Estimates for ideal, clean interfaces

estimated r2SCAN+rVV10 run on P6̄m2 LiPd (0001) on top of C2/m Nb₂Se (001) finished: work of interfacial separation = 1.8 J/m2
estimated r2SCAN+rVV10 run on Fm3̄m Au (111) on top of Fm3̄m PtSn₂ (110) finished: work of interfacial separation = 1.8 J/m2
estimated r2SCAN+rVV10 run on Cmcm CaAg (001) on top of P3̄m1 Ge₂Sb₂Te₅ (0001) (remark: this method failed a lab check: work of separation) finished: work of interfacial separation = 1.4 J/m2
estimated r2SCAN+rVV10 run on Fd3̄m Ge (110) on top of R3̄m RbLuSe₂ (112̄0) finished: work of interfacial separation = 0.9 J/m2
estimated r2SCAN+rVV10 run on P4/nmm PaAs₂ (001) on top of I4₁/amd Sn (110) finished: work of interfacial separation = 1.1 J/m2
estimated r2SCAN+rVV10 run on P4/mmm TaRu (101) on top of Fm3̄m Al (111) finished: work of interfacial separation = 3.6 J/m2
estimated r2SCAN+rVV10 run on interface between Cu₃Au (111) and KBr (110) (rock salt structure) (remark: this method failed a lab check: a work of adhesion's change between two substrates) finished: work of separation (WoS) = 0.5 J/m2
estimated r2SCAN+rVV10 run on P63/mmc Ti(0001) on Cmcm Fe3Al2Si4(010) finished: work of interfacial separation = 4 J/m2
estimated r2SCAN+rVV10 run on Pm-3m ScPt3(110) on P-43m Cu3VS4(110) (remark: this method failed a lab check: work of separation) finished: work of interfacial separation = 2.1 J/m2
estimated r2SCAN+rVV10 run on P6₃/mmc Hf (0001) on top of P6₃/mmc Cr₂AlC (101̄0) finished: work of interfacial separation = 3.3 J/m2
estimated r2SCAN+rVV10 run on Fm-3m Rh(100) on P6/mmm LaGa2(0001) finished: work of interfacial separation = 4.2 J/m2
estimated r2SCAN+rVV10 run on Im3̄m Ta (100) on top of I4₁/a SrMoO₄ (112) (remark: this method failed a lab check: work of separation) finished: work of interfacial separation = 2.2 J/m2
estimated r2SCAN+rVV10 run on P6₃/mmc Sr (101̄1) on top of P6₃/mmc NiSb (101̄0) finished: work of interfacial separation = 2.1 J/m2
estimated r2SCAN+rVV10 run on Im3̄m Cs (111) on top of P6₃/mmc Mg (0001) finished: work of interfacial separation = 0.4 J/m2
estimated r2SCAN+rVV10 run on P6₃/mmc Tc (0001) on top of Fm3̄m Li₃Sb (110) (remark: this method failed a lab check: work of separation) finished: work of interfacial separation = 2.1 J/m2
estimated r2SCAN+rVV10 run on I4₁md NbP (001) on top of R3̄c Al₂O₃ (0001) (remark: this method failed a lab check: work of separation) finished: work of interfacial separation = 1.7 J/m2
estimated r2SCAN+rVV10 run on P6₃/mmc MnAs (101̄0) on top of I4/m Ga₂Te₅ (101) (remark: this method failed a lab check: work of separation) finished: work of interfacial separation = 0.7 J/m2
estimated r2SCAN+rVV10 run on interface between La (111) and LaAlO₃ (112̄0) (rhombohedral perovskite structure) (remark: this method failed a lab check: a work of adhesion's change between two substrates) finished: work of separation (WoS) = 1.7 J/m2
estimated r2SCAN+rVV10 run on Ag(111) on NbB(010) (CrB structure) (remark: this method has passed no lab check, and failed one on pairs that react) finished: work of separation (WoS) = 2.8 J/m2
estimated r2SCAN+rVV10 run on C2/m TiO (201̄) on top of P4/mmm Sr₂Nb₅O₉ (001) finished: work of interfacial separation = 2.5 J/m2
estimated r2SCAN+rVV10 run on Ce(111) on MgB2(10−11) (aluminium diboride structure) (remark: this method has passed no lab check, and failed one on pairs that react) finished: work of separation (WoS) = 2.9 J/m2
estimated r2SCAN+rVV10 run on P6₄22 TaSi₂ (101̄0) on top of Fd3̄m C (110) (remark: this method failed a lab check: work of separation) finished: work of interfacial separation = 4.4 J/m2
estimated r2SCAN+rVV10 run on Pm3̄m CuAu₃ (110) on top of P4̄m2 InGaAs₂ (100) [zincblende (110)] (remark: this method failed a lab check: work of separation) finished: work of interfacial separation = 1.7 J/m2
estimated r2SCAN+rVV10 run on P2₁/c BaO₂H₂ (001) on top of Pnma YCuS₂ (001) finished: work of interfacial separation = 0.6 J/m2
estimated r2SCAN+rVV10 run on Fm3̄m HfN (100) on top of P4/mmm MnIr (112) finished: work of interfacial separation = 3.1 J/m2
estimated r2SCAN+rVV10 run on Cmcm YGe (111) on top of P6₃/mmc CuAlO₂ (101̄0) (remark: this method failed a lab check: work of separation) finished: work of interfacial separation = 1.3 J/m2
estimated r2SCAN+rVV10 run on P2₁3 OsSi (100) on top of F4̄3m AgI (100) finished: work of interfacial separation = 1.5 J/m2
estimated r2SCAN+rVV10 run on I4/mcm Zr₂Ni (110) on top of P6₃/mmc BaAgP (0001) (remark: this method failed a lab check: work of separation) finished: work of interfacial separation = 1.4 J/m2
estimated r2SCAN+rVV10 run on P3̄m1 Ta₂C (011̄1) on top of Pna2₁ BeSiN₂ (100) (remark: this method failed a lab check: work of separation) finished: work of interfacial separation = 2.7 J/m2
estimated r2SCAN+rVV10 run on Fm-3m TaN(100) on P63/mmc MoTe2(0001) (remark: this method failed a lab check: work of separation) finished: work of interfacial separation = 0.9 J/m2
estimated r2SCAN+rVV10 run on P6̄m2 MoP (101̄0) on top of Fm3̄m CoSi₂ (111) finished: work of interfacial separation = 2.4 J/m2
estimated r2SCAN+rVV10 run on P2₁3 CoSi (110) on top of Pm3̄m Sc₃InN (110) finished: work of interfacial separation = 3 J/m2